Please note that all values here are machine-learned estimates of the indicated method's results, not actual calculations or measurements. Some random noise has been added.

Turning to the Li_i defect placed at the Zr2Si (relaxed from COD 2310931)-on-Si(111) interface (remark: an idealized interface), the ML-predicted DFT-r2SCAN dopant segregation energy amounts to about -0.49 eV.
The short answer is that the ML-predicted DFT-r2SCAN segregation energy (energy change on moving the dopant from inside the semiconductor to its most stable interface site) for a single cobalt interstitial in the interfacial region of MoAl5/Si(111) (remark: an idealized interface) is -2.7 eV.
The entry for one hafnium atom in an interstitial position at the interface of Si(001) with an overlayer of NbGe2 (CrSi2 type) (remark: an idealized interface) records the ML-predicted DFT-r2SCAN energy of segregation (dopant at the optimal interface site minus dopant in the semiconductor) as -3.16 eV.
The value we adopt for the ML-predicted DFT-r2SCAN interface segregation energy (lowest-energy interface site minus semiconductor bulk site) of an extra gold atom between lattice sites at the plane of contact between La3In (relaxed from COD 1538828) and Si(001) (remark: an idealized interface) is -3.8 eV.
For an extra tungsten atom between lattice sites at the Yb3Ge5/Si(111) interface (remark: an idealized interface), the ML-predicted DFT-r2SCAN segregation energy (negative when the best interface site is more stable than a site inside the semiconductor) is -0.9 eV.
Question: For one hafnium atom in an interstitial position at the buried interface of Ca5Si3-covered Ge(111) (remark: an idealized interface), what is the segregation energy (final minus initial energy as the dopant leaves the semiconductor interior for the best interface site) in ML-predicted DFT-r2SCAN? Answer: -1.1 eV.
The entry for interstitial molybdenum at the Si(110) face beneath a layer of Zr5Ge3 (Mn5Si3 type) (remark: an idealized interface) records the ML-predicted DFT-r2SCAN dopant segregation energy (positive if the dopant prefers the semiconductor interior to every interface site) as about -2.87 eV.
If you need the segregation energy (negative when the best interface site is more stable than a site inside the semiconductor) for magnesium on the Ge sublattice at the interface of Ge(111) with an overlayer of Ni3Si (Cu3Au type) (remark: an idealized interface), ML-predicted DFT-r2SCAN gives -1.3 eV.
Result for the Te_Si substitutional defect at the boundary between Si(110) and a film of Ga (remark: an idealized interface), ML-predicted DFT-r2SCAN level, dopant segregation energy (best interface site relative to the semiconductor interior, negative if the interface is preferred): about -2.2 eV.
